Estimates, from a fitted model

Columns: ML-estimated room-temperature resistivity [μΩ cm]; ML-estimated mean atomic volume [Å³]; ML-estimated energy of formation [eV/atom]
Mn2AlN2 = 150 10.31 -0.9
LaPd2Sn2 = 44 22.3 -0.9
In17Sn4S3 = 41 26.7 -0.18
CrSb1.6Pb0.4 = 150 23.0 -0.10
AsW = 150 16.09 -0.11
TmIr2Bi = 80 19.39 -0.53
Tc0.9Mn0.1 = 33 14.18 -0.05
cubic Mn6MgInO2 (Pm-3m, No. 221) = 240 13.29 -0.8
GdFe13 = 53 13.09 0.00
CaPr2Zn6Ge4 = 90 19.49 -0.50
tetragonal In2PbYb2 (P42/mnm, No. 136) = 49 27.3 -0.56
Rh1.08Ge0.9Sb0.1 = 120 15.01 -0.53
Co2ZnGa = 11 12.11 -0.23
Nd2PRu2C = 120 18.00 -0.76
LaBi2Al = 100 30.5 -0.62
Ba2Sb = 200 41.9 -1.0
Al8B15Cu18Ir9 = 52 11.06 -0.27
TmRhSb = 80 20.4 -1.0
Co2CuSe4 = 270 17.50 -0.38
Sc6O5 = 71 12.22 -3.0
ZrGePd = 260 16.92 -0.9
Mn3Cu5O = 57 12.64 -0.32
LuSi2B = 35 14.52 -0.52
Rh2AlPd = 16 13.89 -0.58